Neural-network predictions

According to ML-DFT-r2SCAN, orthorhombic GaRu<sub>6</sub>Zn<sub>5</sub> [Immm] has a minimum plasma frequency of 4.54 eV.

According to ML-DFT-r2SCAN, monoclinic Al<sub>3</sub>ZnZr<sub>3</sub> [C2/m] has a minimum plasma frequency of 2.26 eV.

According to ML-DFT-r2SCAN, monoclinic Ti<sub>2</sub>SeS [P2<sub>1</sub>/c] has a minimum plasma frequency of 1.70 eV.

At the ML-r2SCAN+rVV10 level, tetragonal MgIn<sub>2</sub>NiTe [P4mm] shows a minimum plasma frequency of 2.72 eV.

At the ML-DFT-r2SCAN level, Sc6Cu5Mg [Cmm2] shows a minimum plasma frequency of 3.18 eV.

According to ML-DFT-r2SCAN, monoclinic CuPdW<sub>2</sub> [P2<sub>1</sub>/m] has a minimum plasma frequency of 3.48 eV.

According to ML-DFT-r2SCAN, MgPt6In [P4/mmm] has a minimum plasma frequency of 5.24 eV.

According to ML-DFT-r2SCAN, tetragonal Sn<sub>4</sub>PdCo [P4/mmm] has a minimum plasma frequency of 4.43 eV.

According to ML-r2SCAN+rVV10, Ba2MgPt3Bi4 [P-4m2] has a minimum plasma frequency of 2.03 eV.

At the ML-DFT-r2SCAN level, tetragonal ZnPdHf<sub>2</sub> [P4/mmm] shows a minimum plasma frequency of 4.00 eV.

At the ML-DFT-r2SCAN level, Ga2Ni4Ge3Rh6 [Amm2] shows a minimum plasma frequency of 2.47 eV.

According to ML-DFT-r2SCAN, monoclinic La<sub>4</sub>STe<sub>2</sub>As [P2/m] has a minimum plasma frequency of 2.20 eV.

According to ML-r2SCAN+rVV10, Au2RuSe3 [C2/m] has a minimum plasma frequency of 0.69 eV.

At the ML-DFT-r2SCAN level, trigonal WMnTlO<sub>6</sub> [P312] shows a minimum plasma frequency of 0.78 eV.

At the ML-DFT-r2SCAN level, La4CO2W [P2/m] shows a minimum plasma frequency of 2.31 eV.

According to ML-DFT-r2SCAN, La8PtZn2 [C2/m] has a minimum plasma frequency of 2.12 eV.

According to ML-DFT-r2SCAN, orthorhombic Sn<sub>3</sub>AuBa<sub>2</sub> [Pmm2] has a minimum plasma frequency of 1.87 eV.

At the ML-r2SCAN+rVV10 level, orthorhombic IrY<sub>2</sub>C [Immm] shows a minimum plasma frequency of 2.35 eV.

According to ML-DFT-r2SCAN, Zr8ZnInCo3Ge3 [P1] has a minimum plasma frequency of 1.27 eV.

At the ML-DFT-r2SCAN level, orthorhombic Al<sub>6</sub>Ru<sub>5</sub>Mn [Cmmm] shows a minimum plasma frequency of 3.32 eV.

According to ML-DFT-r2SCAN, monoclinic Rh<sub>5</sub>Ir<sub>5</sub>V<sub>2</sub> [C2/m] has a minimum plasma frequency of 3.65 eV.

At the ML-DFT-r2SCAN level, Y4GaTe3 [P2/c] shows a minimum plasma frequency of 2.92 eV.

According to ML-r2SCAN+rVV10, BiInTe2 [R-3m] has a minimum plasma frequency of 0.69 eV.

According to ML-DFT-r2SCAN, monoclinic W<sub>4</sub>Cr<sub>4</sub>Zn<sub>3</sub>Ti<sub>5</sub>C<sub>4</sub> [C2/c] has a minimum plasma frequency of 1.00 eV.